Formula & Symmetry & System & Theory & Remark & Result \\
\hline
Cu4SbAsSe8 & Pm & - & ML-DFT-r2SCAN & - & intraband plasma frequency 1.59 eV \\
(121) orthorhombic TiSn$_{2}$Se$_{6}$ surface & Ibam & - & ML-r²SCAN+rVV10 & - & surface energy σ 0.28 J m⁻² \\
Al–Ta–Nb–O glass (18.2 at.% Al, 9.5 at.% Ta, 6.1 at.% Nb and 66.2 at.% O) & - & - & ML-DFT-r2SCAN & a learned potential made the glass & low-frequency dielectric constant 13.1 \\
monoclinic Y$_{6}$P$_{2}$NS$_{3}$ & C2/m & - & ML-DFT-r2SCAN & - & predicted VBM–CBM gap 0.00 eV \\
amorphous SiO$_{2}$/HfO$_{2}$ with a mixed-oxide dipole layer (75% Ba, 25% Ti) & - & - & ML-DFT-r2SCAN & a learned potential made the glass; this method failed a lab check; the HfO2 is largely crystalline & gate threshold voltage shift -1.120 V \\
(001) orthorhombic Cs$_{2}$TiZn$_{3}$Sn$_{6}$Ge$_{6}$ surface & Cmcm & - & ML-RPBE & - & sulfur adsorption energy calculated with the RPBE functional -0.63 eV \\
rhombohedral K$_{6}$CdP$_{2}$Te & R$\bar{3}$m & - & ML-evGW0 & - & predicted VBM–CBM gap 2.42 eV \\
trigonal LaCo$_{2}$AlO$_{5}$ & P3c1 & - & ML-r²SCAN+U & - & modulus of elasticity in shear 52 GPa \\
monoclinic Mg$_{3}$SiGe$_{2}$O$_{9}$ & C2/m & - & ML-r²SCAN, with HSE06's ε∞ & - & static dielectric constant 10.4 \\
film of crystalline NiRh on HfO$_{2}$ & - & - & ML-DFT-r2SCAN & a learned potential made the glass; this method failed a lab check & eWF 4.79 eV \\
hexagonal La$_{2}$RhAl$_{3}$ & P6$_{3}$/mmc & - & ML-DFT-r2SCAN & - & E$_{f}$ -0.69 eV/atom \\
(001) orthorhombic Nb$_{6}$ZnC$_{3}$As$_{2}$ surface & Cmcm & - & ML-RPBE & - & hydrogen adsorption energy calculated with the RPBE functional -0.76 eV \\
Nb9In2SnO7 & Fm-3m & Nb migration by the interstitial mechanism, path: the easiest & ML-r²SCAN on a learned potential's paths & - & migration energy barrier 1.13 eV \\
interface of β-AlGaO$_{3}$ with β-Ga$_{0.5}$Al$_{1.5}$O$_{3}$, coherently strained to ($\bar{2}$01)-oriented β-Sc$_{0.25}$Al$_{1.75}$O$_{3}$ & - & - & an ML model of a dielectric-dependent hybrid+SOC & this method failed a lab check & valence band step from β-Al$_{1.5}$Ga$_{0.5}$O$_{3}$ to β-AlGaO$_{3}$ 0.19 eV \\
LiRhSiTe4 & I-4 & (001) surface & an ML model of the study of adsorption in HSE06+D4 (starting from r²SCAN's structures) & - & ΔE$_{ads}$(CO) at the HSE06-D4 level -0.92 eV \\
In0.625Al0.125Ga0.25As0.125P0.875/In0.3125Ga0.6875As0.4375Sb0.5625 on AlAs(001) & - & - & ML-HSE06+SOC & this method failed a lab check & valence band step from In$_{0.3125}$Ga$_{0.6875}$As$_{0.4375}$Sb$_{0.5625}$ to In$_{0.625}$Al$_{0.125}$Ga$_{0.25}$As$_{0.125}$P$_{0.875}$ -1.21 eV \\